{"formula": "a-Nb0.43La0.28P0.18Ca0.11O2.055", "xc": "ML-r2SCAN+rVV10", "remark": "a learned potential made the glass", "tensile modulus [GPa]": 67}
{"formula": "a-Ta0.92Zn0.08O2.38", "xc": "ML-r2SCAN+rVV10", "remark": "a learned potential made the glass", "density (d) [g/cm³]": 7.5}
{"formula": "interface of InGaAs (93.75% In) with AlGaSb (68.75% Al), (001) orientation, at the in-plane lattice constant of GaSb", "xc": "ML-HSE06 with spin–orbit coupling", "remark": "this method failed a lab check", "electron barrier from In0.9375Ga0.0625As into Al0.6875Ga0.3125Sb [eV]": 1.4}
{"formula": "Fm-3m MgO(100) on Fm-3m SrF2(110), fit 3", "xc": "ML-r2SCAN+rVV10 with HSE06 band edges", "hole barrier from MgO into SrF2 [eV]": 3.4}
{"formula": "BaIr2Zn2", "sg": "I4/mmm", "case": "(001) surface", "xc": "ML-r²SCAN", "ΔE_F* (r2SCAN) [eV]": -2.0}
{"formula": "platinum(001) bonded to Al-terminated titanium aluminum carbide 312 (0001)", "xc": "ML-r2SCAN+rVV10", "remark": "this method failed a lab check", "W_sep [J/m^2]": 5.2}
{"formula": "GaAs0.4375P0.0625Sb0.5/MgS0.0625Se0.9375 on Al0.1875Ga0.8125P(001)", "xc": "ML-HSE06 with spin–orbit coupling", "remark": "this method failed a lab check", "electron barrier from GaAs0.4375P0.0625Sb0.5 into MgS0.0625Se0.9375 [eV]": 0.0}
{"formula": "GdTi2O5", "sg": "Pmmn, No. 59", "case": "(111)-oriented surface, from the bulk band edges", "xc": "ML-HSE06", "E_vac − E_VBM [eV]": 3.5}